Calculated results with some random noise added

beta-Si₃N₄, defect pair of a P-on-Si substitution and a Hf-on-Si substitution | approximate DFT-HSE06 (remark: some electrons of Hf_Si(-2) may be the host's own) | E_bind (Hf(Si)⁻² + P(Si)⁻¹ -> (Hf(Si)–P(Si))⁻³, isolated defects minus complex): 1.64 eV